A fitted model's guesses for possibly hypothetical materials (not simulated directly):

| Formula | Symmetry | Case | Theory | Remark | Result |
|---|---|---|---|---|---|
| Au6Rh4Sb5Tb10 | Cm | - | ML-r2SCAN+rVV10 | - | shear elastic modulus 40 GPa |
| AlCaSnZn2 | P4/nmm | - | ML-r2SCAN | - | predicted VBM–CBM gap 0.0 eV |
| Co4Ge4Nb3Ti | P-43m | - | ML-r2SCAN | - | formation energy -0.5 eV atom⁻¹ |
| Co3Ti | Cmcm | - | ML-r2SCAN+rVV10 | - | predicted VBM–CBM gap 0.0 eV |
| Au | Fm-3m | dilute Ag solute | ML-r2SCAN | - | solution energy referenced to the solute's elemental chemical potential -0.2 eV |
| Br8Gd4H3Na | Pm | - | ML-r2SCAN and r2SCAN+rVV10 | - | electronic part of the relative permittivity (ε_el) 5.5 |
| ordered Ba0.5Ca0.5Al2O4 | Imm2 | - | ML-r2SCAN | - | hole effective mass m_h* 6 m₀ |
| Cd2O7Sb2 | C2/m | (021) face, from the bulk band edges | ML-HSE06 | - | ionisation energy 8.5 eV |
| amorphous Fe73P19Co8 | - | - | ML-r2SCAN | a learned potential made the glass | ρ 7.3 g/cc |
| Gd2WSe6 | C2/c | (110) surface | ML-r2SCAN | - | γ_surf 0.3 J m⁻² |
| In0.8125Al0.1875P/Al0.1875Ga0.8125Sb on MgS0.5Te0.5(110) | - | - | ML-HSE06 with spin–orbit coupling | this method failed a lab check | valence band step from Al0.1875Ga0.8125Sb to In0.8125Al0.1875P -1.0 eV |
| Si0.65625Ge0.3125Sn0.03125/Si0.90625Sn0.09375 on Ge(110) | - | - | ML-HSE06 with spin–orbit coupling | this method failed a lab check | conduction band step from Si0.65625Ge0.3125Sn0.03125 to Si0.90625Sn0.09375 -0.1 eV |
| Co3Ga3Nb2 | P63/mcm | - | ML-r2SCAN, quasi-harmonic to first order | - | r²SCAN orientation-averaged coefficient of linear thermal expansion at 300 K 10 ppm/°C |
| GaN with an Al0.5Si0.5O1.5N0.17 overlayer | - | - | ML-r2SCAN with hybrid band edges | a learned potential made the glass; this method failed a lab check | conduction-edge offset (barrier for electrons) 3.4 eV |
| SiC2N4(110) with a Ti3AlC2(0001) overlayer, fit 3 | - | - | ML-r2SCAN+rVV10 with HSE06 band edges | this method failed a lab check | electron injection barrier 2.9 eV |
| Ir(100) on an AlP(100) substrate | - | - | ML-r2SCAN+rVV10 | this method failed a lab check | work of separation 4.6 J m⁻² |
| WRh3/β-Ga2O3(001) stack | - | - | ML-r2SCAN with HSE06 band edges | this method failed a lab check | electron injection barrier 0.9 eV |
| RuAs2(101) on a Sr3GeO(100) substrate | - | - | ML-r2SCAN+rVV10 | this method failed a lab check | work of separation 1.5 J m⁻² |
| AlReSm | P3m1 | (10-11) face | ML-r2SCAN | - | γ_surf 1.4 J m⁻² |
| ScAl3(111) on a GeSb2Te4(0001) substrate | - | - | ML-r2SCAN+rVV10 | this method failed a lab check | work of separation 0.7 J m⁻² |
| SnS2(0001)/Ba2PCl(0001) stack | - | - | ML-r2SCAN+rVV10 with HSE06 band edges | - | valence band step from Ba2PCl to SnS2 -1.8 eV |
| Zn0.1875Cd0.8125S0.625Se0.375/In0.125Ga0.875P on GaAs(001) | - | - | ML-HSE06 with spin–orbit coupling | this method failed a lab check | valence band step from In0.125Ga0.875P to Zn0.1875Cd0.8125S0.625Se0.375 -0.7 eV |
| Bi2N2O3 | P-1 | - | ML-r2SCAN+rVV10 | - | hole effective mass m_h* 1.5 m₀ |
| β-Al1.5Ga0.5O3/β-Ga2O3 on β-Ga2O3(001) | - | - | an ML model of a dielectric-dependent hybrid with spin–orbit coupling | this method failed a lab check | conduction band step from β-Al1.5Ga0.5O3 to β-Ga2O3 -1.3 eV |